# Estimates from a network trained on simulations (not calculations)

ML-r2SCAN meta-GGA predicts that Ti4NbC4 [I4/m, No. 87] has an average interband contribution to Im(ε) in the 800–2500 nm range of 26.8. ML-r2SCAN meta-GGA predicts that ZrRhPtGa [I-4m2, No. 119] has an average interband contribution to Im(ε) in the 800–2500 nm range of 29.9. ML-r2SCAN meta-GGA gives Ba2SrPd9 [R-3m, No. 166] an average interband contribution to Im(ε) in the 800–2500 nm range of 28.3. ML-r2SCAN meta-GGA gives Mn3MoPt [P4/mmm, No. 123] an average interband contribution to Im(ε) in the 800–2500 nm range of 39.7. ML-r2SCAN meta-GGA predicts that Mg3Rh2Pt4 [C2/m, No. 12] has an average interband contribution to Im(ε) in the 800–2500 nm range of 57.5. ML-r2SCAN meta-GGA predicts that YTaPt6 [P4/mmm, No. 123] has an average interband contribution to Im(ε) in the 800–2500 nm range of 20.5. ML-r2SCAN meta-GGA gives PrFe2BiP [I4mm] an average interband contribution to Im(ε) in the 800–2500 nm range of 30.7. ML-r2SCAN meta-GGA gives Dy8SiGe3H9N3 [Cmce, No. 64] an average interband contribution to Im(ε) in the 800–2500 nm range of 10.2. ML-r2SCAN meta-GGA predicts that ErMn2Si2 [I4/mmm, No. 139] has an average interband contribution to Im(ε) in the 800–2500 nm range of 25.9. ML-r2SCAN meta-GGA gives Sr2Pt6Sn [Fm-3m] an average interband contribution to Im(ε) in the 800–2500 nm range of 36.3. ML-r2SCAN meta-GGA predicts that Ce3In4C2 [Cmmm] has an average interband contribution to Im(ε) in the 800–2500 nm range of 36.4. ML-r2SCAN meta-GGA predicts that Bi3PSe2 [R3, No. 146] has an average interband contribution to Im(ε) in the 800–2500 nm range of 29.7. ML-r2SCAN+rVV10 gives Pb3Si [Pmmn, No. 59] an average interband contribution to Im(ε) in the 800–2500 nm range of 41.5. ML-r2SCAN meta-GGA predicts that La6Zn6CoNi [P3m1] has an average interband contribution to Im(ε) in the 800–2500 nm range of 48.3. ML-r2SCAN meta-GGA gives Pt2Cu5Zn [Pbam, No. 55] an average interband contribution to Im(ε) in the 800–2500 nm range of 41.1. ML-r2SCAN meta-GGA gives Sc6GaSn [Pm-3, No. 200] an average interband contribution to Im(ε) in the 800–2500 nm range of 33.5. ML-r2SCAN meta-GGA gives ScCoPtGa [F-43m, No. 216] an average interband contribution to Im(ε) in the 800–2500 nm range of 22.1. ML-r2SCAN meta-GGA predicts that La5TiCuAu5 [P3m1, No. 156] has an average interband contribution to Im(ε) in the 800–2500 nm range of 46.3. ML-r2SCAN meta-GGA predicts that Ba3Pd12In [P4/mmm, No. 123] has an average interband contribution to Im(ε) in the 800–2500 nm range of 27.0. ML-r2SCAN meta-GGA predicts that Au8In2Cu [P-1, No. 2] has an average interband contribution to Im(ε) in the 800–2500 nm range of 40.3. ML-r2SCAN meta-GGA gives Mg2TiRu2 [I4/mmm, No. 139] an average interband contribution to Im(ε) in the 800–2500 nm range of 22.1. ML-r2SCAN meta-GGA gives Nb2Ni4Zn3 [P-3m1, No. 164] an average interband contribution to Im(ε) in the 800–2500 nm range of 33.9. ML-r2SCAN meta-GGA predicts that Hf3Pt4Al8 [Pm, No. 6] has an average interband contribution to Im(ε) in the 800–2500 nm range of 27.4. ML-r2SCAN meta-GGA gives Ca3Au9Zn2 [Immm] an average interband contribution to Im(ε) in the 800–2500 nm range of 41.7. ML-r2SCAN meta-GGA predicts that NaPdSn [P-62m, No. 189] has an average interband contribution to Im(ε) in the 800–2500 nm range of 38.3. ML-r2SCAN meta-GGA predicts that Mg5Au [P-62m, No. 189] has an average interband contribution to Im(ε) in the 800–2500 nm range of 52.8. ML-r2SCAN meta-GGA gives Ta2Pd9S [Cm, No. 8] an average interband contribution to Im(ε) in the 800–2500 nm range of 33.8. ML-r2SCAN meta-GGA predicts that La2Ag6In3 [P-62m, No. 189] has an average interband contribution to Im(ε) in the 800–2500 nm range of 45.8. ML-r2SCAN meta-GGA gives DyCu6Sn6 [P6/mmm, No. 191] an average interband contribution to Im(ε) in the 800–2500 nm range of 57.0. ML-r2SCAN meta-GGA predicts that Y5PdSc4 [P4/mmm, No. 123] has an average interband contribution to Im(ε) in the 800–2500 nm range of 30.2. ML-r2SCAN meta-GGA gives Co9Sb3Pt2C5 [Cmcm, No. 63] an average interband contribution to Im(ε) in the 800–2500 nm range of 37.8. ML-r2SCAN meta-GGA gives Fe6Sb2B [P-62m, No. 189] an average interband contribution to Im(ε) in the 800–2500 nm range of 41.1.